Rough figures, taken from calculations and perturbed at random.

When interstitial H next to interstitial O in cubic Y2O3 (Ia-3) is treated with approximate r²SCAN, the (−/3−) CTL above the VBM is about 3.3 eV.
The entry for Mg_Si–K_i in low quartz (SiO2) (remark: the host may rearrange around Mg_Si(0)) records the approximate HSE06 pair binding energy (energy cost of separating the pair) for neutral defects as 6.9 eV.
The partitioning energy (bulk Ge minus bulk Si) obtained with approximate HSE06 for substitutional P on Ge or Si sites at the Ge/Si(110) interface (2D concentration of 1.59×10¹⁴ atoms per cm²) is 0.11 eV.
Modelling C_i–C_i in 4H-SiC (No. 186) with approximate HSE06, one finds that the pair binding energy (energy cost of separating the pair) for C_i⁺ + C_i⁺ -> (C_i–C_i)²⁺ is about 3.36 eV.
Applied to the 2D heterostructure BiTeBr/BiTeI (remark: this method failed a lab check: barrier for holes), approximate r2SCAN+rVV10 with HSE06 band edges gives the hole barrier from the bottom layer into the top layer as 0.42 eV.
